Estimates, from a fitted model

Each compound, then its ML-estimated fundamental gap [eV]
Mg5MnO6 (C2/m) = 4.87
Sr<sub>0.1</sub>Ba<sub>1.9</sub>MnRb<sub>1.86</sub>Se<sub>2</sub>O<sub>2</sub> = 2.23
La0.5Y0.5H3 = 2.26
BaTe<sub>0.4</sub>Se<sub>0.6</sub> = 3.25
Sr<sub>0.2</sub>Ba<sub>0.8</sub>Ag<sub>2</sub>SnSe<sub>4</sub> = 1.36
Dy3Te4O12F = 3.92
I₆K₂NaSc = 2.79
Ca<sub>4</sub>InAgSe<sub>6</sub> = 2.21
K0.9Li0.1GdPdO3 = 1.69
Sr<sub>2</sub>Ni<sub>0.3</sub>Zn<sub>0.7</sub>TeO<sub>6</sub> = 3.97
K3Nb2PO11 = 3.49
KNa<sub>3</sub>Gd<sub>2</sub>Te<sub>5</sub> = 1.92
InHg4As3.2Br2.8 = 1.66
CdS<sub>0.29</sub>Se<sub>0.71</sub> = 1.87
KFe(WO<sub>4</sub>)<sub>2</sub> = 2.50
SrSn<sub>0.4</sub>Zr<sub>0.6</sub>O<sub>3</sub> = 4.57